Rough figures, taken from calculations and perturbed at random

Compound, Space group, Case, Functional, Remark, Result
monoclinic hafnium(IV) oxide, P21/c, strontium–carbon complex (Sr_Hf–C_O), approximate HSE06, C_O–Sr_Hf(+4) may not be converged; the host may rearrange around C_O(+6); C_O(+6) may not be converged, binding energy for C_O (q = +6) + Sr_Hf (q = -2) -> (C_O–Sr_Hf) (q = +4) (positive = bound) 3.99 eV
baddeleyite (zirconium(IV) oxide), -, zirconium–oxygen divacancy (V_Zr–V_O), approximate HSE06, the host may rearrange around v_O–v_Zr(+2); a lower state of v_O–v_Zr(+2) may be missing; the host may rearrange around v_O–v_Zr(+1), (1+/2+) CTL above the VBM 1.42 eV